Estimated by a model fitted to DFT

Compound, Theory, Work of separation W_sep [J/m²]
P-3m1 SiTe2(01-11) on Pm-3m ZrIr3(100), estimated r²SCAN+rVV10, 3.84